Estimated by a model fitted to DFT

We ran ML-predicted r2SCAN+rVV10 on the Ca (111)/BaO (110) interface (remark: this method failed a lab check: a work of adhesion's change between two substrates) and found that its interfacial work of separation is 1.06 J/m^2. When I4/mcm Pt3Ge(101) on P-6m2 WC(10-10) is calculated with ML-predicted r2SCAN+rVV10, the interfacial work of separation is 3.49 J/m^2. We ran ML-predicted r2SCAN+rVV10 on tetragonal AgGaSe2 (110) with a hexagonal Re (10-10) overlayer (remark: this method failed a lab check: work of separation) and found that its interfacial work of separation is 2.3 J/m^2. When cubic ZrC (100) with a cubic NbC (100) overlayer is calculated with ML-predicted r2SCAN+rVV10, the interfacial work of separation is 1.76 J/m^2. When tetragonal CuAlS2 (110) with a tetragonal ZrSiSe (001) overlayer is calculated with ML-predicted r2SCAN+rVV10 (remark: this method failed a lab check: work of separation), the interfacial work of separation is 0.37 J/m^2. We ran ML-predicted r2SCAN+rVV10 on I4/m Nb5Te4(110) on Pm-3m SrHg(100) and found that its interfacial work of separation is 1.16 J/m^2. When monoclinic Bi2O3 (010) with an orthorhombic BaZnOS (110) overlayer is calculated with ML-predicted r2SCAN+rVV10, the interfacial work of separation is 0.97 J/m^2. When the K (110)/ZrSiO4 (100) interface is calculated with ML-predicted r2SCAN+rVV10 (remark: this method failed a lab check: a work of adhesion's change between two substrates), the interfacial work of separation is 0.68 J/m^2. When the Co (0001)/BeAl2O4 (101) interface is calculated with ML-predicted r2SCAN+rVV10 (remark: this method failed a lab check: a work of adhesion's change between two substrates), the interfacial work of separation is 1.38 J/m^2. We ran ML-predicted r2SCAN+rVV10 on Pm-3m LaZn(110) on Pm-3m TiRe(110) and found that its interfacial work of separation is 3.17 J/m^2. We ran ML-predicted r2SCAN+rVV10 on hexagonal Mg (0001) with a hexagonal Pt2Si3 (10-10) overlayer and found that its interfacial work of separation is 1.82 J/m^2. When rhombohedral BaTiF6 (01-12) with a bcc Ta (100) overlayer is calculated with ML-predicted r2SCAN+rVV10 (remark: this method failed a lab check: work of separation), the interfacial work of separation is 1.2 J/m^2. We ran ML-predicted r2SCAN+rVV10 on Fd-3m Si(111) on P4mm BaTiO3(100) and found that its interfacial work of separation is 1.67 J/m^2. When C15 MgCu2 (110) with a tetragonal W5Si3 (110) overlayer is calculated with ML-predicted r2SCAN+rVV10, the interfacial work of separation is 3.72 J/m^2. When L12 VIr3 (111) with a fcc Pd (110) overlayer is calculated with ML-predicted r2SCAN+rVV10, the interfacial work of separation is 3.97 J/m^2. When delafossite CuCrO2 (01-12) with a cubic Fe (100) overlayer is calculated with ML-predicted r2SCAN+rVV10 (remark: this method failed a lab check: work of separation), the interfacial work of separation is 1.74 J/m^2. We ran ML-predicted r2SCAN+rVV10 on tetragonal AlInAs2 (112) [zincblende (110)] with an orthorhombic YSi (010) overlayer (remark: this method failed a lab check: work of separation) and found that its interfacial work of separation is 1.43 J/m^2. When Cmcm ZrTe5(010) on P63/mmc Ti3AlC2(0001) is calculated with ML-predicted r2SCAN+rVV10, the interfacial work of separation is 2.39 J/m^2. When orthorhombic Sr3GeO (100) with a cubic LuPd (100) overlayer is calculated with ML-predicted r2SCAN+rVV10 (remark: this method failed a lab check: work of separation), the interfacial work of separation is 1.39 J/m^2. When tetragonal BaSrTi2O6 (110) [perovskite (100)] with a tetragonal CaHCl (001) overlayer is calculated with ML-predicted r2SCAN+rVV10, the interfacial work of separation is 0.69 J/m^2. We ran ML-predicted r2SCAN+rVV10 on the Cu3Au (111)/rutile-type TiO2 (101) interface (remark: this method failed a lab check: a work of adhesion's change between two substrates) and found that its interfacial work of separation is 1.18 J/m^2. When β-PbF2 (110) with an orthorhombic SrZrO3 (010) overlayer is calculated with ML-predicted r2SCAN+rVV10, the interfacial work of separation is 1.04 J/m^2. When D0a TaNi3 (010) with a cubic NiAl (110) overlayer is calculated with ML-predicted r2SCAN+rVV10, the interfacial work of separation is 4.27 J/m^2. When tetragonal AgIn5Se8 (001) with a fcc Rh (100) overlayer is calculated with ML-predicted r2SCAN+rVV10 (remark: this method failed a lab check: work of separation), the interfacial work of separation is 1.86 J/m^2.